Estimated by a model fitted to DFT

fluorite ceric oxide, Li substituting for Ce paired with Ge substituting for Ce; ML-estimated hybrid DFT (HSE06); pair binding energy for neutral pair from neutral constituents (energy released on pairing): 0.77 eV
CuAu-type In0.5Ga0.5As, cobalt–carbon defect pair (Co_{i}–C_{In}), chemically ordered alloy; ML-estimated hybrid DFT (HSE06); pair binding energy for C_{In}⁺ + Co_{i}⁺ + e⁻ ⇌ (C_{In}-Co_{i})⁺ (energy released on pairing): 0.07 eV
diamond-cubic germanium in No. 227, tellurium–tellurium defect pair (Te_{Ge}–Te_{Ge}); ML-estimated hybrid DFT (HSE06); pair binding energy for neutral pair from neutral constituents (energy released on pairing): -0.13 eV
hafnon (hafnium silicate), strontium–arsenic defect pair (Sr_{Si}–As_{O}); surrogate hybrid DFT (HSE06); pair binding energy for As_{O}⁺ + Sr_{Si}²⁻ ⇌ (As_{O}-Sr_{Si})⁻ (energy released on pairing): 2.37 eV
alpha-Al2O3 in R-3c, Ca on Al's site next to Nb on Al's site; surrogate hybrid DFT (HSE06); pair binding energy for Ca_{Al}⁻ + Nb_{Al}²⁺ ⇌ (Ca_{Al}-Nb_{Al})⁺ (energy released on pairing): 1.13 eV
3C-silicon carbide, vanadium interstitial paired with indium at the silicon position; ML-hybrid DFT (HSE06); pair binding energy for In_{Si}⁻ + vanadium_{i}⁺ ⇌ (In_{Si}-vanadium_{i})⁰ (energy released on pairing): 0.93 eV
monoclinic HfO2 in P21/c, Lu on Hf's site next to N on O's site; ML-predicted hybrid DFT (HSE06); pair binding energy for Lu_{Hf}⁻ + N_{O}³⁺ ⇌ (Lu_{Hf}-N_{O})²⁺ (energy released on pairing): 1 eV
zinc blende Si0.5Ge0.5, tin–beryllium defect pair (Sn_{Ge}–Be_{Si}), chemically ordered alloy; estimated hybrid DFT (HSE06); pair binding energy for Be_{Si}²⁻ + Sn_{Ge}⁰ ⇌ (Be_{Si}-Sn_{Ge})²⁻ (energy released on pairing): 0.03 eV
silicon-I, chlorine–aluminum defect pair (Cl_{i}–Al_{Si}); estimated hybrid DFT (HSE06); pair binding energy for Al_{Si}⁻ + Cl_{i}⁺ ⇌ (Al_{Si}-Cl_{i})⁰ (energy released on pairing): 1 eV
zinc-blende GaSb in F-43m, Si on Sb's site next to Sn on Ga's site; surrogate hybrid DFT (HSE06); pair binding energy for Si_{Sb}⁻ + Sn_{Ga}⁺ ⇌ (Si_{Sb}-Sn_{Ga})⁰ (energy released on pairing): 0.38 eV
sphalerite zinc selenide, sodium–beryllium defect pair (Na_{Zn}–Be_{Zn}); ML-hybrid DFT (HSE06); pair binding energy for Be_{Zn}⁰ + Na_{Zn}⁻ ⇌ (Be_{Zn}-Na_{Zn})⁻ (energy released on pairing): 0.16 eV
rhombohedral LaAlO3 in R-3c, S on O's site next to Si on Al's site; estimated hybrid DFT (HSE06); pair binding energy for neutral pair from neutral constituents (energy released on pairing): 0.17 eV
rutile tin dioxide, cadmium–calcium defect pair (Cd_{Sn}–Ca_{Sn}); surrogate hybrid DFT (HSE06); pair binding energy for Ca_{Sn}⁻ + Cd_{Sn}⁰ ⇌ (Ca_{Sn}-Cd_{Sn})⁻ (energy released on pairing): 1.17 eV
monoclinic gallium(III) oxide, nitrogen–arsenic defect pair (N_{i}–As_{Ga}); ML-predicted hybrid DFT (HSE06); pair binding energy for As_{Ga}⁰ + N_{i}⁻ ⇌ (As_{Ga}-N_{i})⁻ (energy released on pairing): 0.61 eV
zinc blende gallium arsenide, tantalum–magnesium defect pair (Ta_{Ga}–Mg_{Ga}); ML-estimated hybrid DFT (HSE06); pair binding energy for Fermi level at the conduction band minimum (energy released on pairing): 0.07 eV
cubic yttria in No. 206, zinc–potassium defect pair (Zn_{Y}–K_{Y}); surrogate hybrid DFT (HSE06); pair binding energy for Fermi level in the middle of the gap (energy released on pairing): -0.04 eV
Si2N2O in Cmc21, C on O's site next to Li on Si's site; ML-hybrid DFT (HSE06); pair binding energy for C_{O}⁺ + Li_{Si}⁰ ⇌ (C_{O}-Li_{Si})⁺ (energy released on pairing): 4.38 eV
sphalerite (zinc sulphide), nitrogen–magnesium defect pair (N_{S}–Mg_{Zn}); surrogate hybrid DFT (HSE06); pair binding energy for Fermi level in the middle of the gap (energy released on pairing): 0.34 eV
hexagonal gallium nitride, vanadium interstitial paired with selenium at the nitrogen position; surrogate hybrid DFT (HSE06); pair binding energy for Se_{N}⁺ + vanadium_{i}⁰ + e⁻ ⇌ (Se_{N}-vanadium_{i})⁰ (energy released on pairing): 0.23 eV
low quartz (silica), potassium–copper defect pair (K_{i}–Cu_{i}); ML-hybrid DFT (HSE06); pair binding energy for neutral pair from neutral constituents (energy released on pairing): 4.17 eV
baddeleyite (zirconium dioxide), iodine–copper defect pair (I_{O}–Cu_{Zr}); ML-hybrid DFT (HSE06); pair binding energy for Cu_{Zr}⁰ + I_{O}⁺ ⇌ (Cu_{Zr}-I_{O})⁺ (energy released on pairing): 2.46 eV
β-Si3N4 in P63/m, P on Si's site next to interstitial C; surrogate hybrid DFT (HSE06); pair binding energy for P_{Si}⁺ + C_{i}⁺ ⇌ (P_{Si}-C_{i})²⁺ (energy released on pairing): -0.45 eV
bixbyite indium(III) oxide in No. 206, zirconium–beryllium defect pair (Zr_{In}–Be_{In}); ML-hybrid DFT (HSE06); pair binding energy for Be_{In}⁰ + Zr_{In}⁺ ⇌ (Be_{In}-Zr_{In})⁺ (energy released on pairing): 0.2 eV
ZnTe in F-43m, S on Te's site next to Si on Zn's site; estimated hybrid DFT (HSE06); pair binding energy for S_{Te}⁰ + Si_{Zn}²⁻ ⇌ (S_{Te}-Si_{Zn})²⁻ (energy released on pairing): 0.49 eV